rhombohedral HfMg3Zr2C (R-3m)
functional: ML-r2SCAN meta-GGA
transverse sound speed: 3.01 km/s